Surrogate-model predictions

| Crystal | Theory | Remark | Ideal work of separation [J/m^2] |
|---|---|---|---|
| P$\bar{6}$2m Pd$_2$Ge (11$\bar{2}$1) covered by Pm$\bar{3}$m NdB$_6$ (111) | ML-estimated r²SCAN+rVV10 | - | 1.91 |
| SiC (110) (zinc blende type)/Sn (100) interface | ML-estimated r²SCAN+rVV10 | this method failed its lab check | 1.83 |
| Fd$\bar{3}$m Si (110) covered by Pm$\bar{3}$m TbHg (110) | ML-estimated r²SCAN+rVV10 | this method failed a lab check: work of separation | 2.62 |
| P$\bar{3}$m1 Sb$_2$Te (0001) covered by Im$\bar{3}$m K (100) | ML-estimated r²SCAN+rVV10 | - | 0.81 |
| Cmcm ScSi(010) on R3m BaTiO3(11-20) | ML-estimated r²SCAN+rVV10 | this method failed a lab check: work of separation | 1.51 |
| SiC (11$\bar{2}$0) (4H type)/CuPd (110) interface | ML-estimated r²SCAN+rVV10 | this method failed its lab check | 3.08 |
| F$\bar{4}$3m TaRuSb (110) covered by Fm$\bar{3}$m HoTe (100) | ML-estimated r²SCAN+rVV10 | this method failed a lab check: work of separation | 1.82 |
| Sn(100) on MoSi2(001) (molybdenum disilicide structure) | ML-estimated r²SCAN+rVV10 | this method has passed no lab check, and failed one on pairs that react | 1.59 |
| R-3c AlF3(01-12) on Pnma GeSe(100) | ML-estimated r²SCAN+rVV10 | - | 0.22 |
| R$\bar{3}$m Bi$_2$Te$_2$Se (0001) covered by I4/mcm TiSb$_2$ (110) | ML-estimated r²SCAN+rVV10 | this method failed a lab check: work of separation | 0.49 |
| Pm-3n Nb3Pt(110) on Fm-3m CoSi2(110) | ML-estimated r²SCAN+rVV10 | - | 4.58 |
| P6$_3$/mmc Zr (10$\bar{1}$1) covered by Pbcn W$_2$C (101) | ML-estimated r²SCAN+rVV10 | - | 4.92 |
| CuAl2-type W$_2$B (101)/Ti (0001) interface | ML-estimated r²SCAN+rVV10 | this method has passed no lab check, and failed one on pairs that react | 5.79 |
| Cmcm Pd3Te2(010) on Fm-3m Au(100) | ML-estimated r²SCAN+rVV10 | - | 1.99 |
| Pm$\bar{3}$m LaZn (111) covered by Pm$\bar{3}$m LaCd (111) | ML-estimated r²SCAN+rVV10 | - | 2.22 |
| lithium niobate-type LiTaO$_3$ (10$\bar{1}$0)/Pd (001) interface | ML-estimated r²SCAN+rVV10 | this method failed a lab check: a work of adhesion's change between two substrates | 1.15 |
| P4$_2$/mnm V$_8$N (110) covered by P6/mmm TaB$_2$ (10$\bar{1}$1) | ML-estimated r²SCAN+rVV10 | - | 4.61 |
| P6222 NbSi2(10-11) on R-3m Pt2Te3(0001) | ML-estimated r²SCAN+rVV10 | - | 1.3 |
| P2$_1$2$_1$2$_1$ Ag$_2$SiO$_3$ (001) covered by C2/m MgV$_2$O$_6$ (10$\bar{1}$) | ML-estimated r²SCAN+rVV10 | - | 0.57 |
| C2/c MgGeO$_3$ (110) covered by P$\bar{6}$2m Pt$_2$Ge (10$\bar{1}$0) | ML-estimated r²SCAN+rVV10 | this method failed a lab check: work of separation | 0.86 |
| F$\bar{4}$3m CdS (100) covered by R$\bar{3}$m KSmS$_2$ (10$\bar{1}$4) | ML-estimated r²SCAN+rVV10 | - | 0.75 |
| Cmcm LaRh (010) covered by Fd$\bar{3}$m Fe$_3$O$_4$ (100) | ML-estimated r²SCAN+rVV10 | - | 2.17 |
| Fm$\bar{3}$m NaCl (100) covered by Pm$\bar{3}$m NdCd (111) | ML-estimated r²SCAN+rVV10 | this method failed a lab check: work of separation | 0.43 |
| P6/mmm ScB2(11-20) on F-43m AlAs(110) | ML-estimated r²SCAN+rVV10 | this method failed a lab check: work of separation | 1.92 |
| P6$_3$/mmc MoTe$_2$ (0001) covered by P4$_2$/mnm V$_8$N (100) | ML-estimated r²SCAN+rVV10 | this method failed a lab check: work of separation | 1.86 |
| F$\bar{4}$3m ZnTe (111)B covered by R$\bar{3}$m RbLaSe$_2$ (0001) | ML-estimated r²SCAN+rVV10 | - | 0.47 |
| Pbam Ti9Se2(010) on P6/mmm CoSn(0001) | ML-estimated r²SCAN+rVV10 | - | 3.06 |
| Fd-3m YNi2(111) on Pmmn CuTe(001) | ML-estimated r²SCAN+rVV10 | - | 2.05 |
| I4/mmm CaO$_2$ (001) covered by P4/nmm PrOCl (001) | ML-estimated r²SCAN+rVV10 | - | 0.28 |
| Cmc21 WP2(021) on P6/mmm TaB2(10-12) | ML-estimated r²SCAN+rVV10 | - | 2.88 |
| P6$_3$mc GaN (11$\bar{2}$0) covered by Pnma CaSnO$_3$ (100) | ML-estimated r²SCAN+rVV10 | - | 1.73 |
| I$\bar{4}$2d CdGeAs$_2$ (110) covered by Fm$\bar{3}$m Ni (110) | ML-estimated r²SCAN+rVV10 | this method failed a lab check: work of separation | 2.7 |